Predictions of a model fitted to DFT for materials that may not exist:

| Formula | Space group | Theory | Result |
|---|---|---|---|
| cubic CuSi2 | Fm-3m | ML-r2SCAN meta-GGA | αV/3 at 300 K 14.2 ×10⁻⁶ K⁻¹ |
| triclinic Sr2Mg11Al11Cu2 | P-1 | ML-r2SCAN, quasi-harmonic to first order | r2SCAN-calculated average linear thermal expansivity at T = 300 K 17.3 ×10⁻⁶ K⁻¹ |